# A fitted model's guesses (not simulated directly)

When Ti24Ca16C3N31 (P-42m) is calculated with ML-r2SCAN, the incompressibility is 162 GPa.

We ran an ML model of the study of adsorption in HSE06+D4 (starting from r2SCAN's structures) on the Ni(C4H6N8)(N3)2 (111) surface (P-1) and found that its adsorption energy E_ads of CO calculated using HSE06 with the D4 dispersion correction is -0.2 eV.